{"compound": "ThNI", "space_group": "P4/nmm", "system": "C on N's site", "method": "ML-r2SCAN+rVV10 with HSE06 band edges", "remark": "further charges may be stable", "donor level (+1/0) above Ev [eV]": 0.99}
{"compound": "Cs3NSeO3", "space_group": "R3c, rhombohedral", "system": "Cs interstitial", "method": "ML-r2SCAN with HSE06 band edges", "remark": "further charges may be stable", "donor level (+1/0) above Ev [eV]": 3.50}